Please note that all values here are machine-learned estimates of the indicated method's results, not actual calculations or measurements. Some random noise has been added.

With exchange and correlation described by ML-predicted r2SCAN, the segregation energy (final minus initial energy as the dopant leaves the semiconductor interior for the best interface site) for an extra Nb atom between lattice sites at the interface that Ge(001) forms with Nb3Au2 (relaxed from COD 1510447) (remark: an idealized interface) is -2.2 eV.
For the solute segregation energy (energy with the dopant at its preferred interface site less that with it in the semiconductor) for one H atom in an interstitial position at an interface site in the Pt3Ga/Si(001) stack (remark: an idealized interface), the ML-predicted r2SCAN value is -1.11 eV.
Method: ML-predicted r2SCAN; property: segregation energy (final minus initial energy as the dopant leaves the semiconductor interior for the best interface site); structure: the NbSi2 (CrSi2 type)/Ge(110) heterointerface hosting S on a host lattice site (remark: an idealized interface); value: about -2.9 eV.
The ML-predicted r2SCAN functional places the segregation energy (best interface site versus semiconductor bulk, negative values favour pile-up) for In occupying one Si site at the Hf/Si(001) interface (remark: an idealized interface) at -1.4 eV.
ML-predicted r2SCAN | As substituting for Ge at the interface between ScSi and Ge(001) (remark: an idealized interface) | interfacial dopant segregation energy | -2.0 eV
